compound	functional	density [g/cm³]
non-crystalline silicon titanium oxide (Ti/(Si+Ti) = 0.27)	an ML model of a learned potential	2.48
non-crystalline Ga–Ge (23 at.% Ga and 77 at.% Ge)	an ML model of a learned potential	4.85